Neural-network predictions for real and hypothetical materials (not first-principles results).

Within ML-optB86b-vdW, KZr5Se6 (potassium zirconium selenide) (P-6m2) is found to have an estimated E_gap of 0.00 eV.

InAs0.1875P0.8125/Zn0.75Mg0.25S0.3125Te0.6875 on InAs0.1875P0.8125(001) was studied in ML-HSE06 + spin-orbit coupling (remark: this method failed a lab check), where its Ev(InAs0.1875P0.8125) - Ev(Zn0.75Mg0.25S0.3125Te0.6875) equals 0.01 eV.

Within ML-r2SCAN+U, the (0001) surface of RaCaFe4O8 (radium calcium iron oxide) (P-31m) (from the bulk band edges) is found to have an E_vac − E_VBM of 4.44 eV.

the BaTiO3–Pb0.5Ba0.5SnO3 heterointerface, coherently strained to (001)-oriented SrZrO3 was studied in an ML model of a dielectric-dependent hybrid + spin-orbit coupling (remark: this method failed a lab check), where its Ev(BaTiO3) - Ev(Ba0.5Pb0.5SnO3) equals 0.43 eV.